Estimates, from a fitted model

Each compound, then its ML-estimated bulk modulus [GPa]
Si₀.₉₆As₀.₀₄ is 88
P63/mmc Ti2TeC is 145
Nd6 O13 Pb2 Ti1 is 113
Bi2 Nb1 O8 Ta1 (P4₂/mnm, No. 136) is 110
Cu₀.₁Ni₀.₉O is 181
Sr4AsPSe is 41.8
N1 O2 Zn1 is 39.4
Co4 Er1 Mg12 is 61
Y3OsO7 is 150
Ta₃Mg₀.₉S₅.₉₈O₀.₀₂ is 98
In3 K3 Ni2 S10 Si1 is 27.8
Sr₀.₃₈Zn₀.₆₂Cl₂ (Fm3̄m, No. 225) is 28.0
F1 K3 O4 Te1 is 34.3
Fe₀.₆Rh₀.₄ is 180
P1 Se4 Yb1 is 33.7
Cu2 Hf1 is 133
Cu1 Ge1 S3 is 34.0
Mn71 Si29 is 152
Nb1 Pb2 is 75
C12 Os4 Y1 is 249
Ba1 F3 I1 Sr1 is 42.7
Ge1 N6 Si4 Sm2 is 129
Dy4 In9 Ni22 is 130
Ag4 I1 N1 O6 P4 is 40.3